Surrogate-model predictions

compound, theory, remark, result
WC-ended ζ-Fe2N-structured W₂C(110)/Ca(111) interface, ML-r2SCAN+rVV10, "this method has passed no lab check, and failed one on pairs that react", work of separation (WoS) 2.75 J m-2
RuSe₂(100)/tetragonal PbTiO₃(210), ML-r2SCAN+rVV10, -, work of interfacial separation 0.96 J m-2
In(001)/SrHfO₃(001), ML-r2SCAN+rVV10, this method failed a lab check: work of separation, work of interfacial separation 0.66 J m-2
ScGe(001)/Ag(111), ML-r2SCAN+rVV10, -, work of interfacial separation 1.76 J m-2
TiSi₂(001) (Cmcm)/Ti₂O(011̄1), ML-r2SCAN+rVV10, -, work of interfacial separation 3.25 J m-2
Ru₅Si₃(110)/Cu₃NbS₄(110), ML-r2SCAN+rVV10, this method failed a lab check: work of separation, work of interfacial separation 1.76 J m-2
C2/m Pt3Si(10-1) on Fd-3m ZrMo2(110), ML-r2SCAN+rVV10, -, work of interfacial separation 5.61 J m-2
P42/mnm V8N(100) on Pm-3n Nb3Ge(110), ML-r2SCAN+rVV10, -, work of interfacial separation 4.9 J m-2
P63/mmc Mg(10-10) on F-43m SiC(100), ML-r2SCAN+rVV10, this method failed a lab check: work of separation, work of interfacial separation 3.37 J m-2
Pmn21 Cu2ZnSiS4(010) on Fm-3m Li2Se(111), ML-r2SCAN+rVV10, -, work of interfacial separation 0.33 J m-2
Cr₃Si(110)/NdGa₂(101̄2), ML-r2SCAN+rVV10, -, work of interfacial separation 3.68 J m-2
Mo₂C(101)/MgCl₂(0001), ML-r2SCAN+rVV10, this method failed a lab check: work of separation, work of interfacial separation 0.47 J m-2
HfC(100)/Ni₂Si(100), ML-r2SCAN+rVV10, -, work of interfacial separation 3.5 J m-2
In(110)/Ge(110), ML-r2SCAN+rVV10, this method failed a lab check: work of separation, work of interfacial separation 1.58 J m-2
YPt₂(111)/Al(111), ML-r2SCAN+rVV10, -, work of interfacial separation 3.91 J m-2
CuSe₂(101)/TiW(100) [bcc (100)], ML-r2SCAN+rVV10, -, work of interfacial separation 4.62 J m-2
NbSi₂(0001)/hexagonal BN(0001), ML-r2SCAN+rVV10, this method failed a lab check: work of separation, work of interfacial separation 0.47 J m-2
P-3m1 MgI2(0001) on C2/c ZnSiO3(100), ML-r2SCAN+rVV10, -, work of interfacial separation 0.37 J m-2
Rh(111) on B-ended YB2(0001) (aluminium diboride structure), ML-r2SCAN+rVV10, "this method has passed no lab check, and failed one on pairs that react", work of separation (WoS) 5.91 J m-2
Re(101̄0)/Hf₅Si₃(0001), ML-r2SCAN+rVV10, -, work of interfacial separation 4.27 J m-2
BaPd(010)/NbC(100), ML-r2SCAN+rVV10, -, work of interfacial separation 1.03 J m-2
TiSi(210)/Nb(100), ML-r2SCAN+rVV10, -, work of interfacial separation 3.48 J m-2
LaPd₃(100)/ScS(100), ML-r2SCAN+rVV10, -, work of interfacial separation 2.15 J m-2
LaZn(110)/SrN₂O₆(100), ML-r2SCAN+rVV10, this method failed a lab check: work of separation, work of interfacial separation 1 J m-2
TiRu(110)/GaSb(110), ML-r2SCAN+rVV10, this method failed a lab check: work of separation, work of interfacial separation 2.62 J m-2
TiB(101)/CaMg₂Sb₂(0001), ML-r2SCAN+rVV10, this method failed a lab check: work of separation, work of interfacial separation 2 J m-2
Ta₂Si(112)/BAs(110), ML-r2SCAN+rVV10, this method failed a lab check: work of separation, work of interfacial separation 2.82 J m-2
Ta₂C(0001)/TiO₂(101) (P4₂/mnm), ML-r2SCAN+rVV10, this method failed a lab check: work of separation, work of interfacial separation 3.17 J m-2
CrSBr(001)/Te₃SeO₈(001), ML-r2SCAN+rVV10, -, work of interfacial separation 0.19 J m-2
AlB2-type YSi₂(101̄0)/TaB(010), ML-r2SCAN+rVV10, -, work of interfacial separation 4.05 J m-2
FeNi₃(110)/BAs(110), ML-r2SCAN+rVV10, this method failed a lab check: work of separation, work of interfacial separation 3.58 J m-2
Pnma LaInO3(100) on F-43m CdS(110), ML-r2SCAN+rVV10, -, work of interfacial separation 1.11 J m-2